Estimates, from a fitted model

Columns: ML-estimated bulk modulus K [GPa]; ML-estimated thermal conductivity κ [W/(m K)]; ML-estimated Debye temperature [kelvin]
La3TeInO9: 140 1.8 403
I4/mmm Ca2HfO4: 130 4.2 497
AuFeO3: 130 7.1 330
Sr5BiO6: 90 1.4 346
Sc3Tl4BS9: 39 0.8 202
P6322 Ni9Mo5Pb6S30: 40 1.5 229
CsPO2: 21 1.5 194
CsGeS6: 15 1.0 190